Estimates for ideal, clean interfaces

La (0001) [P6₃/mmc] deposited on SrAg₅ (112̄1) [P6/mmm] / surrogate r²SCAN+rVV10 / interfacial work of separation: 1.93 J/m²
CsBr (100) [Pm3̄m] deposited on CdS (100) [F4̄3m] / surrogate r²SCAN+rVV10 / interfacial work of separation: 1.09 J/m²
P-62m Pd2Ge(10-10) on Imm2 Cu2GeTe3(121) / surrogate r²SCAN+rVV10 / interfacial work of separation: 1.57 J/m²
Ni₃Si (110) [Pm3̄m] deposited on BaTe (100) [Fm3̄m] / surrogate r²SCAN+rVV10 (remark: this method failed a lab check: work of separation) / interfacial work of separation: 1.66 J/m²
Cu3Au(111) on NaCl(110) (rock salt structure) / surrogate r²SCAN+rVV10 (remark: this method failed a lab check: a work of adhesion's change between two substrates) / interfacial work of separation: 0.57 J/m²
Ir (111) [Fm3̄m] deposited on TiO₂ (101) [I4₁/amd] / surrogate r²SCAN+rVV10 (remark: this method failed a lab check: work of separation) / interfacial work of separation: 1.16 J/m²
Pt (111) [Fm3̄m] deposited on Cs₂PtC₂ (112̄0) [P3̄m1] / surrogate r²SCAN+rVV10 (remark: this method failed a lab check: work of separation) / interfacial work of separation: 1.46 J/m²
RbAu (110) [Pm3̄m] deposited on B (112̄0) [R3̄m] / surrogate r²SCAN+rVV10 / interfacial work of separation: 1.32 J/m²
Mo₃Te₄ (101̄1) [R3̄] deposited on ThN (100) [Fm3̄m] / surrogate r²SCAN+rVV10 / interfacial work of separation: 1.69 J/m²
Ta₅N₆ (0001) [P6₃/mcm] deposited on AlTi₄N₃ (0001) [P6₃/mmc] / surrogate r²SCAN+rVV10 / interfacial work of separation: 2.85 J/m²
Ag(111) on YTaO4(−111) (M′-fergusonite structure) / surrogate r²SCAN+rVV10 (remark: this method failed a lab check: a work of adhesion's change between two substrates) / interfacial work of separation: 0.6 J/m²
CaGa₂As₂ (101̄4) [R3̄m] deposited on RbF (100) [Fm3̄m] / surrogate r²SCAN+rVV10 / interfacial work of separation: 0.53 J/m²
MoB₂ (101̄4) [R3̄m] deposited on NbB₂ (0001) [P6/mmm] / surrogate r²SCAN+rVV10 / interfacial work of separation: 5.03 J/m²
LaMg₃ (110) [Fm3̄m] deposited on SrZrO₃ (110) [Pm3̄m] / surrogate r²SCAN+rVV10 (remark: this method failed a lab check: work of separation) / interfacial work of separation: 1.42 J/m²
Pm-3n V3Ge(100) on P213 RuSi(100) / surrogate r²SCAN+rVV10 (remark: this method failed a lab check: work of separation) / interfacial work of separation: 4.67 J/m²
Pnma IrSi(010) on Immm Li2PdO2(001) / surrogate r²SCAN+rVV10 (remark: this method failed a lab check: work of separation) / interfacial work of separation: 0.97 J/m²